Machine-learning estimates, not calculations

[ML-estimated HSE] cubic yttrium sesquioxide, Zn–Ge defect pair (Zn_{Y}–Ge_{Y}): complex binding energy for Ge_{Y}[+] + Zn_{Y}[−] → (Ge_{Y}-Zn_{Y})[0] (isolated defects minus complex) = 0.71 eV